compound; symmetry; case; method; remark; result
K3BAs2; C2/c, monoclinic; Be_B defect; ML-r2SCAN+rVV10 with HSE06 band edges; further charges may be stable; transition level above valence band (+1/0) 0.12 eV
Mg3Pt on an amorphous HfO2 substrate; -; -; ML-r2SCAN; "a learned potential made the glass; this method failed a lab check"; effective work function 3.34 eV
3C-SiC covered by amorphous Nb0.7Zr0.3O2.35; -; -; ML-r2SCAN with hybrid band edges; "a learned potential made the glass; this method failed a lab check"; electron barrier 0.91 eV
BaHf0.5Sn0.5O3/PbTi0.25Ge0.75O3 on SrTiO3(001); -; -; an ML model of a dielectric-dependent hybrid + SOC; this method failed a lab check; electron barrier from the first layer into the second -2.76 eV